ML-r²SCAN+rVV10 gives cubic ZnSe(110) deposited on tetragonal CdAs$_{2}$(110) a shortest nearest-neighbor distance across the interface of 2.5 Å.
ML-r²SCAN+rVV10 gives ordered Ga$_{0.2}$Al$_{0.8}$Sb (Imm2) an electron m* (∥ c) of 0.4 m0.